Estimates, from a fitted model

For each compound: ML-estimated bulk modulus [gigapascals]; ML-estimated Debye temperature [K]; ML-estimated thermal conductivity k [W/m·K]
CK2NaO5Sc, 57, 432, 1.84
B2DyIr3, 270, 392, 15.6
Co0.99Zn0.01Br2O6, 24, 247, 2.39
Fe2SrAl2O7, 100, 464, 4.08
As7Cd3EuFe4K4, 36, 209, 1.81
AgCl5Se, 14, 148, 0.426
Cu6Mo4O19P2Sr4, 90, 365, 1.81
strontium gallium oxide Sr0.9Ga0.1O, 100, 417, 2.98
Cr6FeO18Sr6Y, 150, 504, 2.97
Al2BMo2, 180, 525, 22.7
calcium platinum oxide Ca3Pt2O7, 140, 393, 4.44
Co3MnSb2O9, 160, 466, 4.26
intermetallic Mn2MoGa, 140, 402, 14.1
AuFS, 29, 151, 1.72
vanadium manganese oxide VMn7O12, 150, 502, 3.31
Ag3In3S2Sc2Se7, 47, 194, 0.61